{"formula": "Ti4NbMo5", "sg": "No. 123", "xc": "ML-DFT-r2SCAN", "cohesive energy of the solid [eV atom⁻¹]": 5.45}
{"formula": "Hf5Cu3", "sg": "P4/mmm", "xc": "ML-DFT-r2SCAN", "absorption cross section per unit volume of a small sphere in water from 700 to 1350 nm [μm²/μm³]": 5.44}
{"formula": "Sc2Pt3CuSi4", "sg": "P-4m2", "xc": "ML-DFT-r2SCAN", "stiffness matrix element C66 [GPa]": 42.1}
{"formula": "Zn15Co2Ag2IrPt4", "sg": "No. 99", "xc": "ML-DFT-r2SCAN", "product of resistivity and mean free path [×10⁻¹⁶ Ω m²]": 16.1}
{"formula": "B10H8CaF4O6", "sg": "No. 15", "xc": "ML-r2SCAN+SOC", "CB spin splitting [meV]": 0.0}
{"formula": "Ba2CaO3", "sg": "P-3m1", "case": "interstitial Cl", "xc": "ML-r2SCAN, against HSE06's band edges", "min(E_T − E_V, E_C − E_T) for the deepest defect level [eV]": 1.58}
{"formula": "Ti2Nb3Ru", "sg": "P63/mmc", "xc": "ML-DFT-r2SCAN", "ε_2^inter(1 eV)": 62}
{"formula": "Gd3Sc4BiO16", "sg": "P-1", "xc": "ML-DFT-r2SCAN", "maximum on-site magnetic moment [Bohr magnetons]": 7.0}
{"formula": "Ca2Ir3CuGe4", "sg": "No. 115", "xc": "ML-DFT-r2SCAN", "ε_2^inter(3 eV)": 7.50}
{"formula": "Ga4Cu6Ni2Se11", "sg": "C2/m", "xc": "ML-DFT-r2SCAN", "stiffness matrix element C66 [GPa]": 30.3}
{"formula": "Sc12InAgSn2", "sg": "P4/mmm", "xc": "ML-DFT-r2SCAN", "optical dielectric constant (imaginary part, 633 nm)": 13.2}
{"formula": "TlVF3", "sg": "No. 221", "xc": "ML-r2SCAN+U", "VB1–VB2 splitting in the spin channel of the VBM [eV]": 0.000}